# Output of a DFT surrogate for materials that may not exist (not simulated directly)

[ML-r2SCAN+D3] amorphous S65Si22Te13 (remark: a learned potential made the glass): formation energy E_f = -0.4 eV/atom
[ML-r2SCAN+D3] amorphous As34Ge25Se36Si5 (remark: a learned potential made the glass): formation energy E_f = -0.1 eV/atom
[ML-r2SCAN+D3] amorphous Ge31Se51Si18 (remark: a learned potential made the glass): formation energy E_f = -0.2 eV/atom
[ML-r2SCAN meta-GGA] amorphous Sc0.86Y0.14O1.5 (remark: a learned potential made the glass): formation energy E_f = -3.4 eV/atom
[ML-r2SCAN meta-GGA] amorphous Si41Al31Y28 oxynitride with 17% N (remark: a learned potential made the glass): formation energy E_f = -2.9 eV/atom
[ML-r2SCAN+D3] amorphous Ge19As23Se58 (remark: a learned potential made the glass): formation energy E_f = -0.1 eV/atom
[ML-r2SCAN meta-GGA] amorphous YSiTiOxNy (Y:Si:Ti = 57:36:7, O:N = 86:14) (remark: a learned potential made the glass): formation energy E_f = -3.2 eV/atom
[ML-r2SCAN+D3] amorphous Si0.8Ge0.2 (remark: a learned potential made the glass): formation energy E_f = -0.5 eV/atom